SrAgNi4Sn2 (P-6m2) was studied in ML-DFT (r2SCAN), where its sunlight absorbed by an opaque piece equals 41.8 %.

Within ML-r²SCAN+rVV10, Ba4AlCu3Ag2S10 (R3m) is found to have a sunlight absorbed by an opaque piece of 76.3 %.

Within ML-DFT (r2SCAN), Cu6Sn2P (P-62m) is found to have a sunlight absorbed by an opaque piece of 33.9 %.

Within ML-r²SCAN+rVV10, FVTe (P21/c) is found to have a sunlight absorbed by an opaque piece of 66.0 %.

Y3ScSn2C (Immm) was studied in ML-DFT (r2SCAN), where its sunlight absorbed by an opaque piece equals 53.6 %.

LaPdGe2 (Cmcm) was studied in ML-DFT (r2SCAN), where its sunlight absorbed by an opaque piece equals 44.3 %.

TiTaPdN (P4mm) was studied in ML-DFT (r2SCAN), where its sunlight absorbed by an opaque piece equals 40.3 %.

Sr2Pt4Ga3Bi (P-4m2) was studied in ML-DFT (r2SCAN), where its sunlight absorbed by an opaque piece equals 35.1 %.

Within ML-DFT (r2SCAN), CoPd2Pt5 (Fmmm) is found to have a sunlight absorbed by an opaque piece of 24.0 %.

Y6Mg23C (Fm-3m) was studied in ML-DFT (r2SCAN), where its sunlight absorbed by an opaque piece equals 29.4 %.

Within ML-DFT (r2SCAN), LaY2Cu (R3m) is found to have a sunlight absorbed by an opaque piece of 38.3 %.

Ce2Y3Sc4MnRu6 (P-6) was studied in ML-DFT (r2SCAN), where its sunlight absorbed by an opaque piece equals 42.2 %.

LuIr3Sn2 (P6mm) was studied in ML-DFT (r2SCAN), where its sunlight absorbed by an opaque piece equals 42.9 %.

NaLa8ZrHg (P4/mmm) was studied in ML-DFT (r2SCAN), where its sunlight absorbed by an opaque piece equals 30.9 %.

Within ML-DFT (r2SCAN), ScVRu2 (P4/mmm) is found to have a sunlight absorbed by an opaque piece of 39.4 %.

Within ML-DFT (r2SCAN), Ti2CuAs (R-3m) is found to have a sunlight absorbed by an opaque piece of 46.7 %.

Ni4Ru7Ge6 (Im-3m) was studied in ML-DFT (r2SCAN), where its sunlight absorbed by an opaque piece equals 39.4 %.

Ni12SiIn3 (P4/mmm) was studied in ML-DFT (r2SCAN), where its sunlight absorbed by an opaque piece equals 33.5 %.

LaSc4Mn6Co2Ni5 (I-4) was studied in ML-DFT (r2SCAN), where its sunlight absorbed by an opaque piece equals 42.7 %.

Y6In3Ga3Pd4Rh2 (P-62m) was studied in ML-DFT (r2SCAN), where its sunlight absorbed by an opaque piece equals 43.3 %.

Within ML-r²SCAN+rVV10, BaSrCuTe3 (Cmcm) is found to have a sunlight absorbed by an opaque piece of 73.8 %.

Within ML-DFT (r2SCAN), CaY3Ru4 (P4/mmm) is found to have a sunlight absorbed by an opaque piece of 39.2 %.

Within ML-DFT (r2SCAN), Dy2Ho2Ir3 (R-3m) is found to have a sunlight absorbed by an opaque piece of 44.0 %.

TmRuO (Pnma) was studied in ML-DFT (r2SCAN), where its sunlight absorbed by an opaque piece equals 51.8 %.

LaYCoSnC (P4/mmm) was studied in ML-DFT (r2SCAN), where its sunlight absorbed by an opaque piece equals 50.2 %.

Within ML-DFT (r2SCAN), LaNiIn4 (Cmcm) is found to have a sunlight absorbed by an opaque piece of 36.1 %.

Within ML-DFT (r2SCAN), Pd2CuAs (P21/m) is found to have a sunlight absorbed by an opaque piece of 40.4 %.

Within ML-DFT (r2SCAN), AlGe (Imm2) is found to have a sunlight absorbed by an opaque piece of 47.5 %.

NiCoC2 (Amm2) was studied in ML-DFT (r2SCAN), where its sunlight absorbed by an opaque piece equals 51.8 %.

La2MgIr3P4 (P-4m2) was studied in ML-DFT (r2SCAN), where its sunlight absorbed by an opaque piece equals 50.9 %.

BaPt2Si2 (I4/mmm) was studied in ML-DFT (r2SCAN), where its sunlight absorbed by an opaque piece equals 41.0 %.

Within ML-DFT (r2SCAN), ScCoGa4 (Amm2) is found to have a sunlight absorbed by an opaque piece of 42.1 %.